# Values estimated by a neural network for known or invented materials (not simulated directly)

[an ML model of a dielectric-dependent hybrid+SOC] interface of Ca₀.₅Pb₀.₅ZrO₃ with PbSnO₃, coherently strained to (001)-oriented PrScO₃ (remark: this method failed a lab check): electron barrier from the first layer into the second = -1.80 eV
[an ML model of a dielectric-dependent hybrid+SOC] interface of K₀.₅Ag₀.₅SbO₃ with PbSnO₃, coherently strained to (001)-oriented PrScO₃ (remark: this method failed a lab check): electron barrier from the first layer into the second = 2.02 eV
[an ML model of a dielectric-dependent hybrid+SOC] KTaO3/Ba0.5Sr0.5Hf0.25Ti0.75O3 on YInO3(001) (remark: this method failed a lab check): electron barrier from the first layer into the second = -0.04 eV
[an ML model of a dielectric-dependent hybrid+SOC] Ba0.5Ca0.5Zr0.75Ge0.25O3/SrTiO3 on KTaO3(001) (remark: this method failed a lab check): electron barrier from the first layer into the second = -1.76 eV
[an ML model of a dielectric-dependent hybrid+SOC] interface of PbTiO₃ with BaTiO₃, coherently strained to (001)-oriented SrTiO₃ (remark: this method failed a lab check): electron barrier from the first layer into the second = -0.05 eV
[an ML model of a dielectric-dependent hybrid+SOC] interface of Ba₀.₅Ca₀.₅TiO₃ with Sr₀.₅Pb₀.₅ZrO₃, coherently strained to (001)-oriented Sr₀.₅Pb₀.₅ZrO₃ (remark: this method failed a lab check): electron barrier from the first layer into the second = 1.67 eV
[an ML model of a dielectric-dependent hybrid+SOC] KNbO3/BaZrO3 on BaZrO3(001) (remark: this method failed a lab check): electron barrier from the first layer into the second = 2.05 eV
[an ML model of a dielectric-dependent hybrid+SOC] interface of KTa₀.₂₅Sb₀.₇₅O₃ with NaNbO₃, coherently strained to (001)-oriented NdGaO₃ (remark: this method failed a lab check): electron barrier from the first layer into the second = 0.23 eV
[an ML model of a dielectric-dependent hybrid+SOC] interface of La₀.₅Y₀.₅ScO₃ with LaAl₀.₂₅Sc₀.₇₅O₃, coherently strained to (001)-oriented CaZr₀.₂₅Hf₀.₇₅O₃ (remark: this method failed a lab check): electron barrier from the first layer into the second = -0.02 eV
[an ML model of a dielectric-dependent hybrid+SOC] interface of PbSnO₃ with KTa₀.₇₅Nb₀.₂₅O₃, coherently strained to (001)-oriented PbZrO₃ (remark: this method failed a lab check): electron barrier from the first layer into the second = -0.14 eV
[an ML model of a dielectric-dependent hybrid+SOC] interface of Ba₀.₅Pb₀.₅ZrO₃ with La₀.₅Bi₀.₅ScO₃, coherently strained to (001)-oriented PbHfO₃ (remark: this method failed a lab check): electron barrier from the first layer into the second = -0.32 eV
[an ML model of a dielectric-dependent hybrid+SOC] β-In0.25Ga1.75O3/β-Al1.5In0.5O3 on β-Ga2O3(001) (remark: this method failed a lab check): electron barrier from the first layer into the second = 0.95 eV
[an ML model of a dielectric-dependent hybrid+SOC] Ba0.5Ca0.5TiO3/KTa0.5Nb0.5O3 on KNbO3(001) (remark: this method failed a lab check): electron barrier from the first layer into the second = -0.27 eV
[an ML model of a dielectric-dependent hybrid+SOC] interface of β-Al₀.₂₅In₀.₅Ga₁.₂₅O₃ with β-Al₀.₇₅In₀.₅Ga₀.₇₅O₃, coherently strained to (001)-oriented β-AlIn₀.₂₅Ga₀.₇₅O₃ (remark: this method failed a lab check): electron barrier from the first layer into the second = 0.24 eV
[an ML model of a dielectric-dependent hybrid+SOC] interface of La₀.₅Bi₀.₅ScO₃ with Ba₀.₅Pb₀.₅HfO₃, coherently strained to (001)-oriented SrTiO₃ (remark: this method failed a lab check): electron barrier from the first layer into the second = -0.34 eV
[an ML model of a dielectric-dependent hybrid+SOC] LaGa0.75Sc0.25O3/BiGaO3 on LaGaO3(001) (remark: this method failed a lab check): electron barrier from the first layer into the second = -2.20 eV
[an ML model of a dielectric-dependent hybrid+SOC] interface of β-Al₀.₅In₀.₅GaO₃ with β-Al₁.₂₅Ga₀.₇₅O₃, coherently strained to (001)-oriented β-In₀.₂₅Ga₁.₇₅O₃ (remark: this method failed a lab check): electron barrier from the first layer into the second = 0.97 eV
[an ML model of a dielectric-dependent hybrid+SOC] interface of SrTiO₃ with Ba₀.₅Pb₀.₅Sn₀.₅Ti₀.₅O₃, coherently strained to (001)-oriented SrTiO₃ (remark: this method failed a lab check): electron barrier from the first layer into the second = 0.73 eV
[an ML model of a dielectric-dependent hybrid+SOC] β-AlGaO3/β-Al1.5Ga0.5O3 on β-Al0.5In0.5GaO3(−201) (remark: this method failed a lab check): electron barrier from the first layer into the second = 0.36 eV
[an ML model of a dielectric-dependent hybrid+SOC] interface of β-Ga₂O₃ with β-In₀.₂₅Sc₁.₇₅O₃, coherently strained to (−201)-oriented β-Al₀.₅Ga₁.₅O₃ (remark: this method failed a lab check): electron barrier from the first layer into the second = 1.41 eV
[an ML model of a dielectric-dependent hybrid+SOC] La0.5Y0.5LuO3/KTaO3 on La0.5Bi0.5LuO3(001) (remark: this method failed a lab check): electron barrier from the first layer into the second = -3.11 eV
[an ML model of a dielectric-dependent hybrid+SOC] interface of SrHfO₃ with KTaO₃, coherently strained to (001)-oriented SrSnO₃ (remark: this method failed a lab check): electron barrier from the first layer into the second = -2.35 eV
[an ML model of a dielectric-dependent hybrid+SOC] Sr0.5Pb0.5Zr0.25Ti0.75O3/LaSc0.5Lu0.5O3 on KTaO3(001) (remark: this method failed a lab check): electron barrier from the first layer into the second = 3.17 eV
[an ML model of a dielectric-dependent hybrid+SOC] Ca0.5Pb0.5TiO3/KTa0.5Nb0.5O3 on PbTiO3(001) (remark: this method failed a lab check): electron barrier from the first layer into the second = -0.38 eV
[an ML model of a dielectric-dependent hybrid+SOC] interface of CaSn₀.₂₅Ti₀.₇₅O₃ with SrHfO₃, coherently strained to (001)-oriented SrTiO₃ (remark: this method failed a lab check): electron barrier from the first layer into the second = 1.94 eV
[an ML model of a dielectric-dependent hybrid+SOC] interface of PbTiO₃ with K₀.₅Ag₀.₅NbO₃, coherently strained to (001)-oriented K₀.₅Na₀.₅Ta₀.₅Nb₀.₅O₃ (remark: this method failed a lab check): electron barrier from the first layer into the second = -0.45 eV
[an ML model of a dielectric-dependent hybrid+SOC] interface of β-AlIn₀.₂₅Ga₀.₇₅O₃ with β-Al₀.₅In₀.₂₅Ga₁.₂₅O₃, coherently strained to (001)-oriented β-Al₀.₇₅Ga₁.₂₅O₃ (remark: this method failed a lab check): electron barrier from the first layer into the second = -0.36 eV
[an ML model of a dielectric-dependent hybrid+SOC] interface of Ba₀.₅Sr₀.₅HfO₃ with KTaO₃, coherently strained to (001)-oriented PrScO₃ (remark: this method failed a lab check): electron barrier from the first layer into the second = -2.01 eV
[an ML model of a dielectric-dependent hybrid+SOC] interface of β-Al₀.₅Ga₁.₅O₃ with β-Al₁.₂₅In₀.₂₅Ga₀.₅O₃, coherently strained to (001)-oriented β-Al₁.₅In₀.₅O₃ (remark: this method failed a lab check): electron barrier from the first layer into the second = 0.27 eV
[an ML model of a dielectric-dependent hybrid+SOC] interface of KTaO₃ with Sr₀.₅Ca₀.₅Sn₀.₂₅Ti₀.₇₅O₃, coherently strained to (001)-oriented SrGeO₃ (remark: this method failed a lab check): electron barrier from the first layer into the second = 0.35 eV
[an ML model of a dielectric-dependent hybrid+SOC] PbHf0.5Ge0.5O3/Sr0.5Ca0.5ZrO3 on Ba0.5Pb0.5TiO3(001) (remark: this method failed a lab check): electron barrier from the first layer into the second = 1.65 eV
[an ML model of a dielectric-dependent hybrid+SOC] interface of LaAl₀.₇₅Sc₀.₂₅O₃ with YGaO₃, coherently strained to (001)-oriented TmLuO₃ (remark: this method failed a lab check): electron barrier from the first layer into the second = -0.48 eV